Estimates from a network trained on simulations for real and hypothetical materials (not first-principles results)

[ML-r2SCAN meta-GGA] CuPtTeS4 (Imma): predicted energy gap = 0.00 eV
[ML-r2SCAN+rVV10] double-layer In2S5 (remark: this method failed a lab check): energy per unit area required to separate the layers = 0.380 J m-2